At the ML-DFT (r2SCAN) level, orthorhombic CuAuIn2S4 (space group Fmm2, no. 42) (remark: without LO-TO splitting) shows a highest-frequency Γ mode without LO–TO splitting of 351 cm^-1.

At the ML-DFT (r2SCAN) level, rhombohedral Sr7Ce(BO3)6 (space group R-3, no. 148) (remark: without LO-TO splitting) shows a highest-frequency Γ mode without LO–TO splitting of 1336 cm^-1.

At the ML-r2SCAN+U level, orthorhombic Mn3VO6 (space group Cmc21, no. 36) (remark: without LO-TO splitting) shows a highest-frequency Γ mode without LO–TO splitting of 838 cm^-1.

According to ML-DFT (r2SCAN), ZnPdScF7 (space group Pmmm) (remark: without LO-TO splitting) has a highest-frequency Γ mode without LO–TO splitting of 572 cm^-1.